Please note that all values here are machine-learned estimates of the indicated method's results, not actual calculations or measurements. Some random noise has been added.

The table lists the surrogate HSE06 association energy (energy released on pairing) for neutral defects for the aluminum–copper complex (Al_{i}–Cu_{i}) in Si as 0.7 eV.
Surrogate r2SCAN puts the dopant segregation energy (positive if the dopant prefers the semiconductor interior to every interface site) for the BaGe$_6$ (relaxed from COD 4341768)/Si(110) heterointerface hosting a substitutional phosphorus atom (remark: an idealized interface) at -1.2 eV.
Here the binding energy (positive if they attract) (between neutral defects) for interstitial Co next to interstitial Hf in diamond-cubic Ge (Fd-3m) is given by surrogate HSE06 as 1.73 eV.
With exchange and correlation described by surrogate HSE06, the binding energy (isolated defects minus complex) for neutral defects for Sc on Ge's site next to interstitial Li in zinc-blende SiGe (F-43m, an ordered alloy) is 1.6 eV.
The surrogate r2SCAN value of the relaxed work of separation for the Ir(111)-on-B-type pentoxide-structured Ta$_2$O$_5$(110) interface carrying 8.2e14 phosphorus atoms per square centimetre (remark: not checked against measurements) is 0.29 J m⁻².
Surrogate HSE06 sequential binding energy (energy with which the preformed neutral cluster holds one further neutral interstitial) for niobium at an interstitial site bound to a monovacancy with three Mg substituted in its first shell in diamond-cubic Ge (Fd-3m): 2.3 eV.
Applied to Ta on Si's site next to interstitial Au in diamond cubic Si (Fd-3m), surrogate HSE06 gives the Eb (isolated defects minus complex) for neutral defects as about 3.14 eV.
Note that the surrogate r2SCAN+rVV10 relaxed work of separation (impurity left on the energetically preferred surface) for Sn(100) in contact with B-ended aluminium diboride-structured ScB$_2$(0001) across an interface containing 6.3 atoms of fluorine per square nanometre (remark: this method has passed no lab check, and failed one on pairs that react) is about 1.8 J m⁻².
Surrogate r2SCAN puts the interface segregation energy (lowest-energy interface site minus semiconductor bulk site) for the BaSi/Si(001) interface with tungsten at an interstitial site (remark: an idealized interface) at -0.8 eV.
Our surrogate HSE06 estimate of the complex binding energy (neutral defects, positive if bound) for the vacancy–Ru complex (Vac_Si–Ru_i) in 3C-silicon carbide is 9.29 eV.
This section concerns the (N(i) + P(O)) complex in hafnon (HfSiO4), whose pairing energy for neutral defects (> 0 is attractive) in surrogate HSE06 is about 3.99 eV.
We report the surrogate HSE06 binding energy Eb for neutral defects (energy cost of separating the pair) for a Co_Cd-Clᵢ pair in CdTe as about 2.0 eV.
Modelling Si on Te's site next to Y on Cd's site in zinc-blende CdTe (F-43m) with surrogate HSE06, one finds that the complex binding energy for neutral pair from neutral constituents (> 0 is attractive) is 1.2 eV.
In surrogate r2SCAN, the bulk-to-interface transfer energy (dopant energy at the best interface site minus that in the semiconductor) associated with the As_Si substitutional defect in the interfacial region of Ni$_5$Ga$_3$/Si(111) (remark: an idealized interface) is about -0.3 eV.
